Properties predicted by machine learning for materials that may not exist.

1. Y₅Ir₄In (100) (P4/mmm): ML-r2SCAN meta-GGA adsorption energy of Cl by r2SCAN -2.89 eV
2. SrCa₇Pd₈O₁₆ (101) (Ibam): ML-r2SCAN meta-GGA adsorption energy of H by r2SCAN -1.33 eV
3. Ho₃In₂ (0001) (P6₃/mmc): an ML model of the study of adsorption in HSE06+D4 (starting from r²SCAN's structures) adsorption energy of H by HSE06+D4 -1.17 eV
4. As2O5 (C2/c), (20-1) surface: ML-BEEF-vdW, on RPBE's structures adsorption energy of H by BEEF-vdW -0.32 eV
5. Fe₄CoIn₂ (0001) (R3̄m): an ML model of the study of adsorption in HSE06 (starting from r²SCAN+rVV10's structures) adsorption energy of S by HSE06 -0.83 eV
6. ScPdBe₂ (311) (Fd3̄m): ML-RPBE adsorption energy of H by RPBE -0.78 eV
7. Sn2Al2Si (P-3m1), (0001) surface: ML-RPBE adsorption energy of H by RPBE 0.29 eV
8. Ti₃₅Nb (0001) (P6̄m2): an ML model of the study of adsorption in HSE06 (starting from r²SCAN's structures) adsorption energy of CH3 by HSE06 -0.53 eV
9. In34GaLa33O (P1), (001) surface: ML-RPBE adsorption energy of H by RPBE -0.40 eV
10. Pr₂Ni₁₂Ta₇ (101̄0) (P6̄): ML-r2SCAN meta-GGA adsorption energy of H by r2SCAN -1.04 eV
11. Sc₂Cu₆Sb₁₁Ir₁₂ (010) (Pmc2₁): ML-RPBE adsorption energy of H by RPBE -0.57 eV
12. NaBaAgSiO₄ (110) (P2₁2₁2₁): an ML model of the study of adsorption in HSE06 (starting from r²SCAN's structures) adsorption energy of CO by HSE06 -0.59 eV
13. ScInS₃ (112̄0) (R3m): an ML model of the study of adsorption in HSE06 (starting from r²SCAN+rVV10's structures) adsorption energy of O by HSE06 1.05 eV
14. TaRuPd₂ (100) (Amm2): ML-RPBE adsorption energy of CH3 by RPBE 0.48 eV
15. CaNi (110) (Pm3̄m): ML-r2SCAN meta-GGA adsorption energy of H2O by r2SCAN -0.75 eV
16. TiZnGa (Pbcn), (311) surface: ML-r2SCAN meta-GGA adsorption energy of S by r2SCAN -2.61 eV
17. Ti5Se4 (P21/c), (111) surface: an ML model of the study of adsorption in HSE06+D4 (starting from r²SCAN's structures) adsorption energy of H by HSE06+D4 -0.76 eV
18. BaSr₈Ca₃Cu₅ (011̄2) (R3̄m): ML-RPBE adsorption energy of Cl by RPBE -2.84 eV
19. Y₅Te₇ (121̄) (P1̄): ML-RPBE adsorption energy of H by RPBE 0.29 eV
20. Nb4N5 (I4/m), (310) surface: an ML model of the study of adsorption in HSE06 (starting from r²SCAN's structures) adsorption energy of S by HSE06 -0.91 eV
21. Ba₈IrAu₂ (201̄) (C2/m): an ML model of the study of adsorption in HSE06+D4 (starting from r²SCAN+rVV10's structures) adsorption energy of C by HSE06+D4 3.20 eV
22. ScPd₇Si₂ (112) (I4/mmm): an ML model of the study of adsorption in HSE06+D4 (starting from r²SCAN+rVV10's structures) adsorption energy of S by HSE06+D4 -1.88 eV
23. HgSbTe (100) (P2₁3): ML-RPBE adsorption energy of H by RPBE 0.38 eV
24. Co₁₂Ge₅ (112̄0) (R32): ML-RPBE adsorption energy of H by RPBE -0.58 eV